Estimates, from a fitted model

For rhombohedral Al₁₂K₂Se₁₉ [R3̄]: ML-estimated a-axis length ≈ 8.71 Å
For hexagonal CaHgMg [P6₃/mmc]: ML-estimated lattice parameter c ≈ 9.9 Å
For AlCoCuTl₂: ML-estimated volume per atom ≈ 17.8 Å³/atom
For Sb₂Se₀.₆S₂.₄: ML-estimated energy gap ≈ 1.1 electron volts
For Cl₄Hg₂I₂Ni: ML-estimated energy gap ≈ 2.4 electron volts
For GaP₀.₇₃N₀.₂₇: ML-estimated energy gap ≈ 1.5 electron volts
For S₂TlY: ML-estimated volume per atom ≈ 26 Å³/atom
For BrCl₄GaSb₂Te₂: ML-estimated direct band gap ≈ 2.6 eV
For Ti₀.₉₅Zr₀.₀₅O₂: ML-estimated energy gap ≈ 3.1 electron volts
For Hf₀.₁Ti₀.₉Se₂: ML-estimated lattice thermal conductivity ≈ 4.66 W m⁻¹ K⁻¹
For Ho₃Sb₅Tl₂: ML-estimated melting temperature ≈ 1500 K
For Eu₂Pd₃₆Y₃: ML-estimated highest phonon frequency ≈ 237 cm⁻¹